We used a machine-learned model to estimate what the named method would give for every value below; these are not calculations or measurements. Some random noise has been added.

In the case of a film of Pt(001) on LiTaO3(10-10) with 5.7 atoms/nm² of nitrogen at the interface (remark: not checked against measurements), the work of separation (relaxed separated slabs minus the joined interface, per unit area, with the impurity on its preferred side) from estimated r2SCAN is 0.2 J m-2.
Note on Ga-terminated Ti2GaC(0001) coated with Pt(111), with 1.2e15 oxygen atoms per square centimetre at the boundary (remark: this method has passed no lab check, and failed one on pairs that react): work of adhesion (energy per area to part the interface into relaxed surfaces, leaving the impurity where the energy is lower) with estimated r²SCAN+rVV10 is about 0.6 J m-2.
Applied to an overlayer of Re(0001) on Pb-terminated PbTiO3(100) with chromium impurities at 1.1e15 cm⁻² at the buried interface (remark: this method failed a lab check: a work of adhesion's change between two substrates), estimated r²SCAN+rVV10 gives the interfacial work of separation as about 2.76 J m-2.
The entry for Cr(110) bonded to ZrN(110) with zirconium at a coverage of 2/3 ML in between (remark: not checked against measurements) records the estimated r2SCAN separation energy per unit area (after relaxation, impurity kept on the side that minimizes the energy) as about 3.0 J m-2.
For Ru(0001) in contact with Ni2B(101) across an interface containing 11.0 chlorine atoms per square nanometre (remark: this method has passed no lab check, and failed one on pairs that react), estimated r²SCAN+rVV10 gives the relaxed separation work (lower of the values for leaving the impurity on the film or on the substrate) as 1.3 J m-2.
Using estimated r²SCAN+rVV10, we find that the relaxed work of adhesion for Nb(110) deposited over 1/2 ML of boron on HfSi2(111) (remark: this method has passed no lab check, and failed one on pairs that react) is 4.4 J m-2.
If estimated r²SCAN+rVV10 is used for Pd(111) in contact with BaO-terminated BaSnO3(001) across an interface containing 2.9e14 sulfur atoms per square centimetre (remark: this method failed a lab check: a work of adhesion's change between two substrates), the resulting impurity-modified work of separation is 0.9 J m-2.
What does estimated r²SCAN+rVV10 give for the relaxed work of adhesion of Cu(001) in contact with Ta-terminated TaB2(0001) across an interface containing 7.6e14 oxygen atoms per square centimetre (remark: this method has passed no lab check, and failed one on pairs that react)? 1.96 J m-2.
For Hf-terminated SrHfO3(101) covered first with 6.0 atoms of fluorine per square nanometre and then with Au(001) (remark: this method failed a lab check: a work of adhesion's change between two substrates), the work of separation (relaxed separated slabs minus the joined interface, per unit area, with the impurity on its preferred side) at the estimated r²SCAN+rVV10 level of theory is 1.8 J m-2.
System: a layer of W(110) on a substrate of MgO(110) with magnesium at a coverage of 0.86 ML sandwiched between them (remark: not checked against measurements); functional: estimated r2SCAN; separation energy per unit area (after relaxation, impurity kept on the side that minimizes the energy): 1.5 J m-2.
Estimated r²SCAN+rVV10 predicts the work of separation (relaxed, with the impurity staying on whichever surface gives the lower energy) for an interface holding 2.8e14 titanium atoms per square centimetre between Pb(111) and Ti-terminated Ti2AlC(0001) (remark: this method has passed no lab check, and failed one on pairs that react) to be 2.6 J m-2.
